hexagonal SrAgP(0001) covered by cubic CsF(110) was studied in ML-r2SCAN+rVV10 with HSE06 band edges, where its valence offset (film less substrate) equals -6.09 eV.
Within ML-r2SCAN, Ca4FePd7Au8 in Cmmm is found to have an estimated band gap of 0.00 eV.